Estimated by a model fitted to DFT

* α-quartz silicon(IV) oxide (space group P3$_2$21), H hopping between interstitial positions, 1+ charge state: ML-predicted r²SCAN migration barrier 0.51 eV
* rutile tin(IV) oxide (space group P4$_2$/mnm), N hopping between interstitial positions, 3- charge state: ML-r²SCAN migration barrier 1.39 eV